Calculated results with some random noise added

| Formula | Symmetry | System | Theory | Migration energy (along [0 1 0]) [eV] |
|---|---|---|---|---|
| YF3 | Pnma | interstitial Pt diffusion, orthorhombic, charge 0 | approximate r2SCAN | 0.85 |